Machine-learning estimates, not calculations

Q: What does surrogate r2SCAN+rVV10 give for a VNi3 (001)/gold (111) junction?
A: The work per unit area to separate the interface into two free surfaces is 3.74 J/m2.

Q: What does surrogate r2SCAN+rVV10 give for Sr(001) on SnO2(110) (rutile structure) (remark: this method failed a lab check: a work of adhesion's change between two substrates)?
A: The reversible work per unit area to separate the interface into two free surfaces is 2.49 J/m2.